Estimates for ideal, clean interfaces

| compound | method | separation work [J m⁻²] |
|---|---|---|
| Fm-3m VN(100) on Fd-3m LuIr2(100) | ML-predicted r2SCAN+rVV10 | 2.48 |